# Properties predicted by machine learning for known or invented materials (not first-principles results)

ML-r2SCAN meta-GGA gives the (001) facet of YFeO3 (yttrium orthoferrite) (Pnma, orthorhombic) (from the bulk band edges) an EA of 3.09 eV.
ML-HSE06 hybrid DFT predicts that the (001) surface of Nd(HF)(BF4)2F (P21/m) (from the bulk band edges) (remark: 4f levels left out) has an EA of 2.30 eV.
ML-HSE06 hybrid DFT gives the (112) facet of HfZrO4 (HZO) (I-4m2, tetragonal) (from the bulk band edges) an EA of 2.26 eV.
ML-HSE06 hybrid DFT gives the (010) facet of Ra2RuF8 (C2/m, monoclinic) (from the bulk band edges) an EA of 4.44 eV.